According to ML-DFT (r2SCAN), the Sc12Ga2Co4Pt11Rh(001) surface (P4/nmm, No. 129) has a γ_surf of 1.60 J m⁻².

At the ML-DFT (r2SCAN) level, the Be2SnTa2O9(0001) surface (R-3c, No. 167) shows a γ_surf of 1.20 J m⁻².

According to ML-r2SCAN+U, the NaCo3Si2O9(010) surface (P2_1/m, No. 11) has a γ_surf of 1.29 J m⁻².

According to ML-DFT (r2SCAN), the ZrHS(100) surface (P2_13, No. 198) has a γ_surf of 0.79 J m⁻².

At the ML-r2SCAN+rVV10 level, the Ba2HfZrO6(102) surface (P4mm, No. 99) shows a γ_surf of 1.57 J m⁻².

According to ML-DFT (r2SCAN), the TiV3C4(310) surface (I4/mmm, No. 139) has a γ_surf of 1.51 J m⁻².

At the ML-DFT (r2SCAN) level, the (111) surface of W24Mo7Ga (Fm-3m) shows a γ_surf of 3.46 J m⁻².

According to ML-DFT (r2SCAN), the MgCd13S14(11-20) surface (P3, No. 143) has a γ_surf of 0.44 J m⁻².

According to ML-r2SCAN+U, the (210) facet of SnFeO(BO3) (Pnma, No. 62) has a γ_surf of 0.54 J m⁻².

At the ML-DFT (r2SCAN) level, the (2-1-13) surface of Cu2GeS3 (P31m) shows a γ_surf of 0.35 J m⁻².

According to ML-r2SCAN+rVV10, the K4IrO5(123) surface (I4, No. 79) has a γ_surf of 0.50 J m⁻².

At the ML-r2SCAN+D4 level, the CsBaSnF5(201) surface (Cmmm, No. 65) shows a γ_surf of 0.22 J m⁻².

According to ML-r2SCAN+rVV10, the (100) surface of Sc6CP3 (P21/c) has a γ_surf of 1.39 J m⁻².

According to ML-r2SCAN+rVV10, the (001) surface of BHf2C2 (Immm) has a γ_surf of 2.57 J m⁻².

At the ML-DFT (r2SCAN) level, the Pd2HgSnSeS3(001) surface (Cm, No. 8) shows a γ_surf of 0.32 J m⁻².

According to ML-DFT (r2SCAN), the (012) surface of Tl3GdS3 (P21/m) has a γ_surf of 0.18 J m⁻².